- magnesium molybdenum oxide Mg3MoO6 in R-3, no. 148: ML-r²SCAN mean lattice thermal conductivity with one isotope of each element at 300 K by the Boltzmann equation in r2SCAN 3.18 W/(m K)
- Al2Ga3Co3PbS14 in P-1, no. 2, T = 300 K: ML-r²SCAN isotopically pure lattice thermal conductivity 4.1 W/(m K)
- Rb2Mg2Sc2Te3S3 in F-43m, no. 216, T = 300 K: ML-r²SCAN+rVV10 isotopically pure lattice thermal conductivity 1.43 W/(m K)
- lithium uranium oxide LiU3O8 in Amm2, no. 38, T = 300 K: ML-r²SCAN+U isotopically pure lattice thermal conductivity 6.1 W/(m K)
- rubidium zinc phosphide Rb4ZnP2 in R-3m, no. 166, temperature: 300: ML-r²SCAN mean lattice thermal conductivity with one isotope of each element at 300 K by the Boltzmann equation in r2SCAN 0.99 W/(m K)
- Os3Sb2S4 in P2_1/c, no. 14, T = 300 K: ML-r²SCAN+rVV10 isotopically pure lattice thermal conductivity 16.4 W/(m K)
- K2SrCdP2 in Pmc21: ML-r²SCAN mean lattice thermal conductivity with one isotope of each element at 300 K by the Boltzmann equation in r2SCAN 1.38 W/(m K)
- Zn2PN3 in Cc, no. 9, temperature: 300: ML-r²SCAN mean lattice thermal conductivity with one isotope of each element at 300 K by the Boltzmann equation in r2SCAN 29.0 W/(m K)
- potassium lithium magnesium phosphide KLiMg8P6 in P3, no. 143: ML-r²SCAN+rVV10 mean lattice thermal conductivity with one isotope of each element at 300 K by the Boltzmann equation in r2SCAN 2.26 W/(m K)
- strontium palladium oxide Sr4PdO6 in R-3c, no. 167, T = 300 K: ML-r²SCAN isotopically pure lattice thermal conductivity 4.0 W/(m K)
- C9H13ClN2O5 in P1, no. 1: ML-r²SCAN+rVV10 mean lattice thermal conductivity with one isotope of each element at 300 K by the Boltzmann equation in r2SCAN 1.42 W/(m K)
- RbAgZrS3 in P21/m, at 300 K: ML-r²SCAN+rVV10 isotopically pure lattice thermal conductivity 1.34 W/(m K)
- gallium sulfide Ga2S5 in P4/nnc, no. 126, temperature: 300: ML-r²SCAN+rVV10 mean lattice thermal conductivity with one isotope of each element at 300 K by the Boltzmann equation in r2SCAN 5.5 W/(m K)
- Ba2CeZrS6 in P21/c, at 300 K: ML-r²SCAN+rVV10 isotopically pure lattice thermal conductivity 1.37 W/(m K)
- gallium vanadate (GaVO4) in P2/c, no. 13: ML-r²SCAN+rVV10 mean lattice thermal conductivity with one isotope of each element at 300 K by the Boltzmann equation in r2SCAN 5.9 W/(m K)
- diphosphorus trisulfide (P2S3) in C2/m, no. 12: ML-r²SCAN+rVV10 mean lattice thermal conductivity with one isotope of each element at 300 K by the Boltzmann equation in r2SCAN 3.3 W/(m K)
- DyYO2Cl2 in Cmc2_1, no. 36, temperature: 300: ML-r²SCAN+D4 mean lattice thermal conductivity with one isotope of each element at 300 K by the Boltzmann equation in r2SCAN 4.5 W/(m K)
- LaSc7Cu4P4Se8 in R-3m: ML-r²SCAN+rVV10 mean lattice thermal conductivity with one isotope of each element at 300 K by the Boltzmann equation in r2SCAN 2.86 W/(m K)
- intermetallic HfRuIrAl in F-43m, no. 216, T = 300 K: ML-r²SCAN isotopically pure lattice thermal conductivity 22.6 W/(m K)
- magnesium cobalt oxide MgCoO2 in P6_3/mmc, no. 194, temperature: 300: ML-r²SCAN mean lattice thermal conductivity with one isotope of each element at 300 K by the Boltzmann equation in r2SCAN 20.8 W/(m K)
- ZrFe15P64 in P21/c, at 300 K: ML-r²SCAN isotopically pure lattice thermal conductivity 16.5 W/(m K)
- Ba3UAgAs4 in P-1, at 300 K: ML-r²SCAN isotopically pure lattice thermal conductivity 1.56 W/(m K)
- bismuth scandium oxide BiScO4 in Cmmm, no. 65, temperature: 300: ML-r²SCAN mean lattice thermal conductivity with one isotope of each element at 300 K by the Boltzmann equation in r2SCAN 23.6 W/(m K)
- Li2MgVSi5O13 in P1, temperature: 300: ML-r²SCAN mean lattice thermal conductivity with one isotope of each element at 300 K by the Boltzmann equation in r2SCAN 4.0 W/(m K)
- strontium scandium oxide Sr2Sc2O5 in Ima2, no. 46, temperature: 300: ML-r²SCAN mean lattice thermal conductivity with one isotope of each element at 300 K by the Boltzmann equation in r2SCAN 3.05 W/(m K)
- Ca2FeSbO6 in Fm-3m, no. 225, T = 300 K: ML-r²SCAN+U isotopically pure lattice thermal conductivity 4.9 W/(m K)
- silver palladium fluoride Ag2PdF6 in P4_2/mnm, no. 136: ML-r²SCAN mean lattice thermal conductivity with one isotope of each element at 300 K by the Boltzmann equation in r2SCAN 0.98 W/(m K)
- Fr2Ga2As6O13 in Imm2, no. 44, T = 300 K: ML-r²SCAN isotopically pure lattice thermal conductivity 1.11 W/(m K)
- CaGa4SiAs4Se3 in C2: ML-r²SCAN+rVV10 mean lattice thermal conductivity with one isotope of each element at 300 K by the Boltzmann equation in r2SCAN 2.34 W/(m K)
- scandium thallium oxide ScTlO2 in R-3m, no. 166: ML-r²SCAN mean lattice thermal conductivity with one isotope of each element at 300 K by the Boltzmann equation in r2SCAN 5.6 W/(m K)
- Cs4Ag2VAsTe8 in P-1, at 300 K: ML-r²SCAN+rVV10 isotopically pure lattice thermal conductivity 0.240 W/(m K)
- Li2In2GeS6 in Cc, no. 9: ML-r²SCAN mean lattice thermal conductivity with one isotope of each element at 300 K by the Boltzmann equation in r2SCAN 2.04 W/(m K)